Estimates, from a fitted model

ML-estimated ΔH_f [eV per atom]:
Sr4AlTaO8: -3.33
Gd0.8Lu0.2Pd3As0.44: -0.84
SrIn3: -0.40
Ba2Sn3O8: -2.41
Ca0.9Y0.1F2.055: -4.26
NaSmF4: -3.99
Br6Li2Ti: -1.54
TiTeH10O9: -1.32
CsTi9Cu2O17: -2.95
CdSb2: -0.03
AlSiF6: -3.59
CuSb2: -0.03
Se3Rh2: -0.46
PPd: -0.49
FeTi2Sn: -0.35
PrGa3: -0.61
ZrH1.36Ni0.6: -0.56
C2Cl3: -0.10
Fm-3m AlS: -1.04
NiPt2: -0.07
CuBr6: -0.22
Zn17Au4: -0.15
H7SnTa (#11): 0.13
Zr2AgNiF11: -3.26